Rough figures, taken from calculations and perturbed at random.

The work of separation for the Sb<sub>2</sub>Te<sub>3</sub> (0001) (R-3m)/AlGa<sub>3</sub>N<sub>4</sub> (010) (Cm) [wurtzite (11-20)] interface, according to approximate r2SCAN+rVV10, is 0.7 J/m².
The table lists the approximate r2SCAN+rVV10 work of separation for the As<sub>2</sub>Te<sub>3</sub> (201) (C2/m)/Ca<sub>2</sub>ZnN<sub>2</sub> (001) (I4/mmm) interface as about 0.70 J/m².
As for I-42d AgGaTe2(101) on P-3m1 HfS2(0001), the work of separation with approximate r2SCAN+rVV10 comes out at 0.0 J/m².
Property: work of separation; system: R-3m HgIn(10-14) on I41/amd ZrSiO4(110) (remark: this method failed a lab check: work of separation); approximate r2SCAN+rVV10 value: about 0.4 J/m².
As for Pb (111) on a ZrO<sub>2</sub> (−111) (baddeleyite type) substrate (remark: this method failed a lab check: a work of adhesion's change between two substrates), the work of separation with approximate r2SCAN+rVV10 comes out at 0.8 J/m².
If approximate r2SCAN+rVV10 is used for Fm-3m Ag(110) on F-43m CdS(110) (remark: this method failed a lab check: work of separation), the resulting work of separation is 0.95 J/m².
Property: work of separation; system: Hf(0001) on TiO2(110) (rutile structure) (remark: this method failed its lab check); approximate r2SCAN+rVV10 value: about 3.24 J/m².
In approximate r2SCAN+rVV10, the work of separation associated with Fd-3m LaMg2(111) on P-3m1 Ta2C(0001) is 2.6 J/m².
Within the approximate r2SCAN+rVV10 approximation, the work of separation for Pnma SrGd2O4(100) on P21/m V2O5(001) takes the value 0.57 J/m².
With exchange and correlation described by approximate r2SCAN+rVV10, the work of separation for Au (111) on a tugarinovite-structured MoO<sub>2</sub> (010) substrate is 0.29 J/m².
